Task: estimate the ML-r2SCAN+rVV10 result for amorphous Y13S73Te14 (remark: a learned potential made the glass).
Answer: Young's modulus 20 GPa

Task: estimate the ML-r2SCAN+rVV10 result for ZrNCl monolayer on a ZrSiS electrode.
Answer: unrelaxed work of separation 0.2 J/m²

Task: estimate the ML-r2SCAN meta-GGA result for a neutral vacant strontium site in Sr2Rh2Fe (#71) (Sr-rich).
Answer: formation energy 2.1 eV

Task: estimate the ML-r2SCAN meta-GGA result for Sc3Zr4MoN8(310) surface (#139).
Answer: work function 2.3 eV

Q: What does ML-r2SCAN meta-GGA give for Y2AlInCu4Bi4 (#8)?
A: The plasma frequency is 2.1 eV.

Q: What does ML-r2SCAN+rVV10 give for Mg2ZnP2 (Ibam) (at 300 K)?
A: The isotopically pure lattice thermal conductivity is 2.5 W/(m K).

Task: estimate the ML-HSE06 hybrid DFT result for PdPtS2 (#47).
Answer: electronic permittivity 11

Q: What does ML-r2SCAN meta-GGA give for Ba3Cu3Ag3Se4S2 (P-1)?
A: The static dielectric constant is 17.

Task: estimate the ML-r2SCAN+rVV10 result for BaAu2GeSe3Te (#1).
Answer: bulk modulus 29 GPa

Q: What does ML-HSE06 + spin-orbit coupling give for the In0.8125Al0.125Ga0.0625As/GaP0.125Sb0.875 heterojunction, coherently strained to (001)-oriented InP (remark: this method failed a lab check)?
A: The hole barrier from the first layer into the second is -0.7 eV.

Task: estimate the ML-r2SCAN+rVV10 result for BL (BrO)2TeO4 (remark: this method failed a lab check).
Answer: work of separation 0.32 J/m²

Q: What does ML-HSE06 hybrid DFT give for the (110) surface of BaNi2Si2O7 (C2/c) (from the bulk band edges)?
A: The ionization potential is 7.5 eV.